Estimated by a model fitted to DFT

hexagonal WC(10-10)/monoclinic SrAl<sub>4</sub>O<sub>7</sub>(100) interface by ML-predicted r2SCAN+rVV10 (remark: this method failed a lab check: work of separation) → separation work 0.7 J/m^2
perovskite Ti<sub>3</sub>AlC(110)/orthorhombic FeAl<sub>6</sub>(001) interface by ML-predicted r2SCAN+rVV10 → separation work 3.91 J/m^2
Im-3m Fe(100) on P42/mnm IrO2(110) by ML-predicted r2SCAN+rVV10 → separation work 3.38 J/m^2
fcc Pt(100)/monoclinic Ni<sub>3</sub>Sn<sub>4</sub>(100) interface by ML-predicted r2SCAN+rVV10 → separation work 3.84 J/m^2
rock salt-type HfN(001) covered by La(001) by ML-predicted r2SCAN+rVV10 (remark: this method has passed no lab check, and failed one on pairs that react) → ideal work of separation (W<sub>sep</sub>) 1.99 J/m^2
B20 PdGa(110)/sillenite Bi<sub>12</sub>GeO<sub>20</sub>(110) interface by ML-predicted r2SCAN+rVV10 (remark: this method failed a lab check: work of separation) → separation work 1.14 J/m^2
orthorhombic Co<sub>2</sub>Si(101)/orthorhombic IrGe(101) interface by ML-predicted r2SCAN+rVV10 → separation work 4.75 J/m^2
orthorhombic PdSe<sub>2</sub>(001)/tetragonal GeO<sub>2</sub>(100) interface by ML-predicted r2SCAN+rVV10 → separation work 0.26 J/m^2